| compound | symmetry | functional | highest longitudinal-optic (LO) polar mode frequency [cm⁻¹] |
|---|---|---|---|
| CaBi2O4 | Fdd2 | ML-r²SCAN+rVV10 and r²SCAN | 581 |
| Rb3PuF7 | Cm | ML-r²SCAN+U and HSE06 | 498 |
| SrMg2O3 | P-3m1 | ML-r²SCAN and HSE06 | 644 |
| Sb2OSe2 | R3m | ML-r²SCAN+rVV10 and r²SCAN | 501 |
| RbMgCl3 | P6_3/mmc | ML-r²SCAN+U and HSE06 | 380 |
| Cs2SrP4O12 | I-4 | ML-DFT-r2SCAN | 1289 |
| NiMnO3 | Pm-3m | ML-r²SCAN+U and HSE06 | 735 |
| LuErS2(S2) | Cm | ML-DFT-r2SCAN | 435 |